La5Si3 on Cd2SeTe(001) by ML-r²SCAN -> interface energy -1.85 J/m²
YCu₂–ZnO(0001) interface by ML-r²SCAN -> interface energy -4.09 J/m²
InP₃–GaSb(001) interface by ML-r²SCAN -> interface energy 0.66 J/m²
LaPd₅–ZnO(0001) interface by ML-r²SCAN -> interface energy -0.66 J/m²
PdPb₂–InGaP₂(110) interface by ML-r²SCAN -> interface energy 0.59 J/m²
RhO₂–6H-SiC(0001) interface by ML-r²SCAN -> interface energy -4.77 J/m²
CaAu5 on 6H-SiC(000-1) by ML-r²SCAN -> interface energy 1.16 J/m²
Nb3Au2 on InP(001) by ML-r²SCAN -> interface energy -0.04 J/m²
HfGa₂–BAs(110) interface by ML-r²SCAN -> interface energy 1.13 J/m²
MgCu₂–O-terminated diamond(001) interface by ML-r²SCAN -> interface energy -3.71 J/m²
VPt–4H-SiC(0001̄) interface by ML-r²SCAN -> interface energy 1.29 J/m²
NbN on GaN(10-10) by ML-r²SCAN -> interface energy 0.42 J/m²
ZrGa2 on InAs(001) by ML-r²SCAN -> interface energy 0.53 J/m²
YPd3 on ZnO(10-10) by ML-r²SCAN -> interface energy -0.57 J/m²
ScPd₂Ga–GaN(101̄0) interface by ML-r²SCAN -> interface energy 0.40 J/m²
Sc₃In–Si(001) interface, with interfacial Se by ML-r²SCAN -> interface energy -0.93 J/m²
YSe–Si(001) interface, with interfacial Er by ML-r²SCAN -> interface energy 0.17 J/m²
YNi₃–4H-SiC(0001) interface by ML-r²SCAN -> interface energy 1.09 J/m²
WSi₂–H-terminated diamond(111) interface by ML-r²SCAN -> interface energy 1.35 J/m²
Sn on β-Ga2O3(100) by ML-r²SCAN -> interface energy 1.05 J/m²
LaGe–O-terminated diamond(110) interface by ML-r²SCAN -> interface energy -3.33 J/m²
Ti₂Cu₃–β-Ga₂O₃(001) interface by ML-r²SCAN -> interface energy -2.49 J/m²
Lu₅Si₃–AlGaAs₂(001) interface by ML-r²SCAN -> interface energy -0.41 J/m²
TaCo₂Ga–AlN(101̄0) interface by ML-r²SCAN -> interface energy 2.86 J/m²
MoN–CdTe(110) interface by ML-r²SCAN -> interface energy -2.03 J/m²
Ni₂In₃–O-terminated diamond(001) interface by ML-r²SCAN -> interface energy -1.87 J/m²
LaOs₂–H-terminated diamond(111) interface by ML-r²SCAN -> interface energy -0.06 J/m²
RhTe₂–AlN(0001) interface by ML-r²SCAN -> interface energy 1.99 J/m²
Zr₅Si₃–diamond(110) interface by ML-r²SCAN -> interface energy 3.69 J/m²
CrGe–6H-SiC(0001̄) interface by ML-r²SCAN -> interface energy 2.25 J/m²
YB₂–GaSb(001) interface by ML-r²SCAN -> interface energy 0.60 J/m²
ZrNi₂Si₂–InP(110) interface by ML-r²SCAN -> interface energy 0.92 J/m²